ML-r²SCAN+rVV10 predicts that amorphous B80Si20 oxide (remark: a learned potential made the glass) has a Young's modulus of elasticity of 31 GPa.
ML-r2SCAN gives amorphous Co0.73Zr0.15Fe0.12 (remark: a learned potential made the glass; the modulus is about 15% above a fully relaxed glass's) a Young's modulus of elasticity of 141 GPa.
ML-r²SCAN+rVV10 gives amorphous In0.91Si0.04Hf0.02Sn0.03Ox (remark: a learned potential made the glass) a Young's modulus of elasticity of 108 GPa.
ML-r²SCAN+rVV10 gives amorphous Al0.61Ta0.26Sr0.13Ox (remark: a learned potential made the glass) a Young's modulus of elasticity of 110 GPa.
ML-r²SCAN+rVV10 gives amorphous Zr49Ta23Ba23Al5 oxide (remark: a learned potential made the glass) a Young's modulus of elasticity of 89 GPa.
ML-r²SCAN+rVV10 gives amorphous Te0.51W0.24As0.22Se0.03 (remark: a learned potential made the glass) a Young's modulus of elasticity of 32 GPa.
ML-r²SCAN+rVV10 predicts that amorphous Zn0.63Ti0.19Zr0.18Ox (remark: a learned potential made the glass) has a Young's modulus of elasticity of 105 GPa.
ML-r²SCAN+rVV10 gives amorphous Zr0.56Lu0.44Ox (remark: a learned potential made the glass) a Young's modulus of elasticity of 131 GPa.